Surrogate-model predictions

## monoclinic HfO2 (P21/c), Li_i-Cu_Hf pair
surrogate HSE06 results
remark: shallow levels aren't counted
trap depth Ec − Et (2+/+): 5.54 eV

## beta-Ga2O3 (C2/m), W_Ga-F_O pair
ML-estimated HSE06 results
remark: shallow levels aren't counted
trap depth Ec − Et (4+/3+): 2.78 eV

## theta-Al2O3, Ni_i-F_i pair
estimated HSE06 results
remark: shallow levels aren't counted
trap depth Ec − Et (+/0): 3.72 eV

## 4H-SiC (P63mc), O_i-Cr_Si pair
surrogate HSE06 results
remark: shallow levels aren't counted
trap depth Ec − Et (-/2-): 0.56 eV

## HfZrO4 (Pc), In on Hf's site next to interstitial K, an ordered alloy
ML-estimated HSE06 results
remark: shallow levels aren't counted
trap depth Ec − Et (0/2-): 0.21 eV

## diamond cubic Si (Fd-3m), interstitial Cr next to interstitial N
surrogate HSE06 results
remark: shallow levels aren't counted
trap depth Ec − Et (+/0): 0.72 eV

## monoclinic ZrO2 (P21/c), N_i-Sr_Zr pair
ML-predicted HSE06 results
remark: shallow levels aren't counted
trap depth Ec − Et (0/-): 2.83 eV